Estimates for ideal, clean interfaces

compound	theory	remark	separation work [J/m²]
orthorhombic Y₄C₅(100)/cubic Fe₄N(100) stack	estimated r2SCAN+rVV10	-	2.28
cubic CdF₂(110)/orthorhombic InGaN₂(100) [wurtzite (11-20)] stack	estimated r2SCAN+rVV10	-	1.48
cubic LaRu₂(111)/α-V₃S(101) stack	estimated r2SCAN+rVV10	-	3.01
cubic PtSn₂(111)/cubic NaF(100) stack	estimated r2SCAN+rVV10	this method failed a lab check: work of separation	0.26